Learned estimates of DFT results for real and hypothetical materials (not simulated directly)

Zr3AlCN (space group P-3m1, trigonal) / ML-r²SCAN / ħω_p: 2.85 eV
Ca5Sc (space group Cmmm, orthorhombic) / ML-r²SCAN / ħω_p: 2.53 eV
Na2LiCuAl4Si2 (space group I4/mmm, tetragonal) / ML-r²SCAN / ħω_p: 2.51 eV
Ni2PdPtTe6 (space group R3, rhombohedral) / ML-r²SCAN / ħω_p: 3.12 eV
RhPt2Al8 (space group C2/m, monoclinic) / ML-r²SCAN / ħω_p: 4.72 eV
HoMnFeGaC (space group C2/m, monoclinic) / ML-r²SCAN / ħω_p: 1.93 eV
SrMgZn2In (space group Imm2) / ML-r²SCAN / ħω_p: 5.59 eV
ScTi2Sn3Ru3 (space group I4mm, tetragonal) / ML-r²SCAN / ħω_p: 2.18 eV
LaYPd2Rh2 (space group P321, trigonal) / ML-r²SCAN / ħω_p: 2.83 eV
Ta5Pb3W2O4 (space group P6/mmm, hexagonal) / ML-r²SCAN / ħω_p: 4.00 eV
Ti2Os3As (space group P-3m1, trigonal) / ML-r²SCAN / ħω_p: 2.92 eV
MgNiBi (space group F-43m) / ML-r²SCAN / ħω_p: 5.73 eV
Sr3YMo3W (space group P1, triclinic) / ML-r²SCAN / ħω_p: 2.28 eV
CaInCuSnHgF7 (space group P1, triclinic) / ML-r²SCAN / ħω_p: 1.61 eV
WIr4Bi (space group I4/mmm, tetragonal) / ML-r²SCAN / ħω_p: 4.16 eV
NiRh4Zn2Sn (space group P4/mmm) / ML-r²SCAN / ħω_p: 4.07 eV
Sm4ScC (space group C2/c, monoclinic) / ML-r²SCAN / ħω_p: 1.66 eV
Pd6Pt3Ga (space group P21/m) / ML-r²SCAN / ħω_p: 3.46 eV
Ca3Mg2In4 (space group P-6m2, hexagonal) / ML-r²SCAN / ħω_p: 3.67 eV
MgNi2Al9 (space group P6/mmm, hexagonal) / ML-r²SCAN / ħω_p: 4.90 eV
V4CuNi2Mo3W5 (space group C2/m, monoclinic) / ML-r²SCAN / ħω_p: 3.18 eV
CaLaZn4 (space group F-43m, cubic) / ML-r²SCAN / ħω_p: 4.59 eV
CrAu14Al (space group Amm2) / ML-r²SCAN / ħω_p: 5.32 eV
ZnNiFeAl (space group F-43m, cubic) / ML-r²SCAN / ħω_p: 3.46 eV